ML-r2SCAN+rVV10 gives orthorhombic C2H2BrN3 (space group Pbca, no. 61) an E_coh per atom of 4.39 eV atom⁻¹.
ML-r2SCAN+rVV10 predicts that trigonal Cd2HgF6 (space group P-3m1, no. 164) has an E_coh per atom of 3.22 eV atom⁻¹.
ML-r²SCAN gives SrGa2P2 (space group P63/mmc) an E_coh per atom of 3.66 eV atom⁻¹.
ML-r²SCAN predicts that Hf7Nb12Co2Bi3P3 (space group I4/mmm) has an E_coh per atom of 5.97 eV atom⁻¹.
ML-r2SCAN+rVV10 predicts that tetragonal ZnNa2Si2P4 (space group P-4m2, no. 115) has an E_coh per atom of 3.47 eV atom⁻¹.
ML-r²SCAN gives monoclinic Au4CaBa5 (space group C2/m, no. 12) an E_coh per atom of 3.20 eV atom⁻¹.
ML-r²SCAN gives CaCu11Si (space group Fdd2) an E_coh per atom of 3.88 eV atom⁻¹.
ML-r²SCAN gives Ga2AuZn (space group P4/mmm) an E_coh per atom of 2.64 eV atom⁻¹.
ML-r2SCAN+rVV10 gives triclinic C16H14O4 (space group P-1, no. 2) an E_coh per atom of 5.16 eV atom⁻¹.
ML-r²SCAN gives tetragonal Ga3NiLa (space group I4/mmm, no. 139) an E_coh per atom of 4.07 eV atom⁻¹.
ML-r²SCAN predicts that Pd2GaCr3S8 (space group R-3m) has an E_coh per atom of 4.03 eV atom⁻¹.
ML-r2SCAN+rVV10 gives orthorhombic mercury(II) bromide (HgBr2) (space group Pcca, no. 54) an E_coh per atom of 1.74 eV atom⁻¹.